These calculated values have been blurred a little, so none is exact

## monoclinic HfO2 (P21/c), Ca on Hf's site next to a vacancy of O
approximate hybrid DFT (HSE06) results
remark: at or just beyond a band edge in HSE06
trap level E_t − E_v (2-/3-): 5.47 eV

## monoclinic zirconium(IV) oxide, substitutional Ga impurity at the Zr site complexed with a substitutional Ta impurity at the Zr site (Ga_Zr–Ta_Zr)
approximate hybrid DFT (HSE06) results
remark: the host may rearrange around Ga_Zr–Ta_Zr(+2); the host may rearrange around Ga_Zr(+1)
pairing energy for (Ga_Zr–Ta_Zr)•• formed from Ga_Zr• + Ta_Zr• (isolated defects minus complex): 0.23 eV

## alpha-quartz silicon(IV) oxide, substitutional Ga impurity at the Si site complexed with a substitutional Mg impurity at the Si site (Ga_Si–Mg_Si)
approximate hybrid DFT (HSE06) results
remark: Ga_Si–Mg_Si(-3) may not be converged
pairing energy for (Ga_Si–Mg_Si)′′′ formed from Ga_Si′ + Mg_Si′′ (isolated defects minus complex): -2.46 eV

## beta-trisilicon tetranitride, substitutional O impurity at the N site complexed with a substitutional O impurity at the N site (O_N–O_N)
approximate hybrid DFT (HSE06) results
remark: some electrons of O_N–O_N(-3) may be the host's own; the host may rearrange around O_N(-1)
pairing energy for (O_N–O_N)′′′ formed from O_N′ + O_N′ + e⁻ (isolated defects minus complex): 1.02 eV

## SiC (P63mc), Mn migration by the interstitial mechanism, 4H, charge +2, unpaired electrons: 5
approximate DFT (r2SCAN) results
migration barrier within the (0 0 1) plane: 2.35 eV

## rutile GeO2 (P42/mnm), vacancy of O next to a vacancy of O
approximate hybrid DFT (HSE06) results
pairing energy for (V_O–V_O)• formed from V_O× + V_O• (isolated defects minus complex): 1.53 eV

## beta-Ga2O3 (C2/m), Zr on Ga's site next to a vacancy of Ga
approximate hybrid DFT (HSE06) results
remark: Zr_Ga–v_Ga can rearrange into a lower defect; v_Ga can rearrange into a lower defect
pairing energy for (Zr_Ga–V_Ga)′′ formed from Zr_Ga• + V_Ga′′′ (isolated defects minus complex): 1.4 eV

## elemental silicon (Si), substitutional S impurity complexed with a substitutional Se impurity (S_Si–Se_Si)
approximate hybrid DFT (HSE06) results
pairing energy for (S_Si–Se_Si)• formed from S_Si• + Se_Si× (isolated defects minus complex): 1.92 eV

## bixbyite diindium trioxide, Mn hopping between interstitial positions, charge state +2, unpaired electrons: 5
approximate hybrid DFT (HSE06) results
migration barrier for 3D percolation: 1.05 eV